These calculated values have been blurred a little, so none is exact.

Question: For Si in place of Ga or In at the interface of In0.25Ga0.75As on GaAs(001) (1.56×10¹⁴ per cm²), what is the substitutional impurity energy on the gallium site in the bulk region of In0.25Ga0.75As, referenced to the principal interface site in approximate r²SCAN? Answer: 0.0 eV.
Based on approximate HSE, the transition level ε(+1/-1) measured down from the CBM for a fluorine atom occupying an oxygen lattice site (F_O) in bixbyite yttrium oxide is estimated at about 0.29 eV.
Checked the approximate r2SCAN (VASP, on a learned potential's structure, cutoff ev: 450, mesh ang: 32, semicore: True) segregation energy per defect for a Σ9(114) grain boundary in Mo, second form, with its roomy atom taken out and its tight atom taken out and got about -3.1 eV.
For a system consisting of a hydrogen–silicon defect pair (H_i–Si_Al) in rhombohedral perovskite lanthanum aluminate, the approximate PBE0 pair binding energy ((Si_Al–H_i)[0] formed from Si_Al[+1] + H_i[-1], positive = bound) is -0.1 eV.
For a phosphorus–beryllium defect pair (P_In–Be_In) in zinc-blende indium phosphide, the transition level ε(0/-1) measured from the VBM at the approximate r²SCAN level of theory is 1.1 eV.
Density functional theory with approximate HSE puts the pair binding energy (n-type limit, E_F = E_c, positive = bound) for a vacancy–copper defect pair (V_As–Cu_Ga) in zinc-blende gallium arsenide (F-43m, cubic) (remark: the host may rearrange around Cu_Ga–v_As(-3); v_As can rearrange into a lower defect) at about 0.1 eV.
Approximate r²SCAN predicts the peak energy of the highest guest-atom jump for migration of the Mo_W–V_W pair in tungsten (Im-3m, cubic, bcc) to be about 1.5 eV.
Our approximate r2SCAN with HSE06 band edges estimate of the electron injection barrier for ScPd3 on SiGe(110) (remark: this method failed its lab check) is about 0.43 eV.
For a vacancy–fluorine defect pair (V_Hf–F_O) in ferroelectric orthorhombic hafnium oxide (remark: F_O–v_Hf(+1) can rearrange into a lower defect; the host may rearrange around F_O–v_Hf(+1); the host may rearrange around F_O–v_Hf(0); F_O–v_Hf can rearrange into a lower defect), the transition level ε(+1/0) measured from the VBM expected from approximate PBE0 is 1.7 eV.
Question: For AgSbO3/KxAg1−xTaO3 (x = 0.5) on AgSbO3(001), what is the valence-band offset (AgSbO3 minus K0.5Ag0.5TaO3) in approximate dielectric-dependent hybrid+SOC? Answer: about 0.5 eV.
As for Sb_i diffusion in gallium nitride (P63mc, hexagonal, wurtzite, q = -1) (remark: In r2SCAN a form with the displaced host atom further from the guest, or the host further rearranged, lies up to 0.3 eV below the lowest compact form), the migration energy in the (0 0 1) plane with approximate HSE comes out at 1.93 eV.
Within the approximate r2SCAN+rVV10 with HSE06 band edges approximation, the conduction-band offset (InSe minus SnS2) for an InSe/SnS2 heterobilayer takes the value about 0.85 eV.
In the case of Sn_Ge or Sn_Si at the interface between Si and the Si0.75Ge0.25(001) substrate (0.41×10¹⁴ cm⁻²) (remark: the alloy is an ordered stand-in), the shift in band alignment of silicon with respect to Si0.75Ge0.25 from approximate r²SCAN is about 0.00 eV.
The approximate r²SCAN data give the metastable transition level ε(0/-1) measured from the VBM for a fluorine–fluorine defect pair (F_i–F_i) in α-quartz silica (P3221, trigonal) (remark: the host may rearrange around F_i–F_i(0)) as 2.06 eV.
The E_mig for 3D diffusion that approximate r²SCAN assigns to Ag_i diffusion in InGaAs2 (P-4m2, tetragonal, ordered zinc-blende, q = +1) is about 0.37 eV.
In the case of an oxygen-site vacancy (V_O) in zircon-type hafnium silicate, the transition level ε(+2/0) measured from the VBM from approximate r²SCAN is about 2.69 eV.
